These calculated values have been blurred a little, so none is exact.

For P21 Te2O5(100) on P-3m1 BaMg2As2(0001), approximate r2SCAN+rVV10 gives the work of separation (WoS) as about 2.1 J/m2.
Using approximate r²SCAN, we find that the energy of the substitutional solute in the first atomic layer on the Si side, relative to the primary interface site for substitutional Zn on Ge or Si sites at the Ge/Si(001) interface (1.69×10¹⁴ per cm²) is about 0.4 eV.
Q: What is the approximate HSE binding energy E$_b$ (neutral pair from neutral constituents, isolated defects minus complex) for a Li atom occupying a Zn lattice site next to an Al atom occupying a Ga lattice site (Li$_\text{Zn}$–Al$_\text{Ga}$) in IGZO (P2/m, an ordered alloy)? A: about -0.55 eV.
The entry for P-4m2 InGaP2(112) [zincblende (110)] on P21/c La2Si2O7(011) records the approximate r2SCAN+rVV10 work of separation (WoS) as about 0.39 J/m2.
In this work, the electron SBH shift for P for Si in plane 2 (site 4, with 4 Si as neighbours) at a contact of amorphous Pt0.50Si0.50 on Si, sample 2 at the approximate r2SCAN (Ansatz, on VASP's structure, spin orbit: False) level is about -0.41 eV.
The predicted E(impurity in Si$_{0.5}$Ge$_{0.5}$) − E(impurity in Si) for In substituting for Ge or Si at the Si$_{0.5}$Ge$_{0.5}$/Si(110) heterointerface (1.19×10¹⁴ per cm²) (remark: the alloy is an ordered stand-in), using approximate HSE, is about -0.38 eV.
